crystal, symmetry, method, remark, result
Na₃Ge₃Bi₇Se₆O₃₀, "P4̄, tetragonal", ML-r2SCAN+rVV10, -, CBM effective mass 1.4 m0
cubic potassium hexachloroplatinate (110)/tetragonal CdZnTe₂(112) [zincblende (110)] heterojunction, -, ML-r2SCAN+rVV10 with HSE06 band edges, -, band offset VBM(K₂PtCl₆) − VBM(CdZnTe₂) -2.5 eV
P6/mmm YB2(10-11) on C2/m Nb2Se(001), -, ML-r2SCAN+rVV10, this method failed a lab check, work of separation per unit area 1.7 J/m²
RbSbSe2, P-1, ML-r2SCAN and r2SCAN+rVV10, -, clamped-ion dielectric permittivity ε(∞) 6.3